According to ML-r²SCAN, triclinic YIr₂B₂ (space group P1) has a vibrational contribution to the free energy at 200 K of 38.1 meV per atom.
At the ML-r²SCAN+rVV10 level, monoclinic Cd₂SiSe₃S (space group P2₁/m) shows a mh* along c of 1.42 m_e.
According to ML-r²SCAN+rVV10, NaHgAs (space group P63/mmc) has an elastic anisotropy index Aᵁ of 1.47.
At the ML-r²SCAN level, NbPdSn (space group F-43m) (at 300 K) shows an anharmonic linewidth/frequency (heat-capacity-weighted, %) of 1.01.
At the ML-r²SCAN level, rhombohedral Sr₁₃Al₈Ag₆Rh₆Au₂ (space group R3̄) shows a real dielectric function ε1(633 nm) of -5.1.
At the ML-r²SCAN level, orthorhombic La₂Ta₅Mn₃ (space group Ibam) shows an absorptive part of the interband relative permittivity at 0.5 eV of 85.
According to ML-r²SCAN, orthorhombic CIr₂Zn₂ (space group Cmmm) has a cohesive energy including spin-orbit coupling of 4.64 eV/atom.
At the ML-r²SCAN level, AlO(NO3) (space group P63) shows an elastic stiffness C11 of 75 GPa.
At the ML-r²SCAN level, Ba6Ni5 (space group Immm) shows an absorptive part of the interband relative permittivity at 1.5 eV of 16.7.
According to ML-r²SCAN+rVV10, Nb(110) on Zr-ended ZrB2(0001) (aluminium diboride structure) has an equilibrium interfacial distance d0 of 2.67 angstrom.
According to ML-HSE06, rhombohedral In₅Sn₃I₉Cl₈ (space group R3̄m) has a predicted smallest direct gap including spin–orbit coupling (SOC) of 2.16 eV.
At the ML-HSE06 level, monoclinic LiSbF₄ (space group C2/c) shows a predicted direct band gap of 5.63 eV.
At the ML-r²SCAN+rVV10 level, tetragonal CaCdSe₂ (space group P4/nmm) shows a bulk modulus of 56 GPa.
At the ML-r²SCAN level, rhombohedral Bi₂(CN₂)₃ (space group R3̄c) shows a Pugh's ratio B/G of 3.89.
According to ML-r²SCAN, Al6SiAsRh3Pb2 (space group P-3m1) has a product of electrical resistivity ρ and carrier mean free path λ of 16.6 ×10⁻¹⁶ Ω m².
According to ML-r²SCAN, monoclinic Sc₂Si₄Ir₃Pt₃ (space group Cm) has an absorptive part of the interband relative permittivity at 2 eV of 18.2.